Estimated by a model fitted to DFT

cubic Ra(110)/cubic HfO2(110) stack by surrogate r²SCAN+rVV10 (remark: this method failed a lab check: work of separation) => ideal work of separation (W_sep) 1 J/m^2